Estimates, from a fitted model

# ML-estimated thermal expansion coefficient [×10⁻⁶ K⁻¹]; ML-estimated bulk modulus K [GPa]; ML-estimated formation energy [eV/atom]
K24Si136, 9 80 -0.09
Ti<sub>3</sub>SnSe<sub>8</sub>, 16 40 -0.99
NdCrTeO<sub>6</sub>, 6.1 150 -2.36
Rb2Nd2Ge3O10, 12 79 -2.60
Sc0.21Al0.79N, 4.8 180 -1.71
SrSi<sub>2</sub>O<sub>4</sub>, 11 73 -3.19
trigonal Mg<sub>3.49</sub>Y<sub>0.0025</sub>Hf<sub>0.0075</sub>Sb<sub>2</sub> (P-3m1), 23 38 -0.47
PbTi<sub>0.2</sub>Sn<sub>0.8</sub>O<sub>3</sub>, 9 110 -1.79
LiGdTe2Cl12, 28 17 -1.33
Ga2NS, 6.9 74 -0.83
C<sub>0.6</sub>Ge<sub>0.4</sub>, 3.5 210 0.27
Li<sub>0.96</sub>Na<sub>0.04</sub>FeAs, 20 60 -0.49
SrZn(SiO3)2 (C2/c), 10 100 -3.02
cubic Ba<sub>3</sub>Fe<sub>2</sub>(SnO<sub>4</sub>)<sub>3</sub> (Ia-3d), 7.7 130 -2.34
Pd<sub>3</sub>Rh<sub>8</sub>Pb<sub>10</sub>, 13 110 -0.23
Sr<sub>3</sub>N<sub>2</sub>, 16 61 -0.70